# Surrogate-model predictions for real and hypothetical materials (not first-principles results)

ML-r2SCAN+rVV10 run on BaSr2CaMg2As4 (Cmc21), at 300 K finished: phonon thermal conductivity of the isotopically pure crystal = 2.18 W/(m K)
ML-DFT-r2SCAN run on VGa6Ba5(021) surface (Cmmm) finished: work function Φ = 2.27 eV
ML-r2SCAN, quasi-harmonic to first order run on ZnPtO2 (P42/mmc) finished: average linear CTE at 300 K (r2SCAN) = 2.9 ×10⁻⁶ K⁻¹
ML-DFT-r2SCAN run on BaNi2As2 (Cm), neutral missing barium atom, Ba-rich conditions finished: E_f = 3.65 eV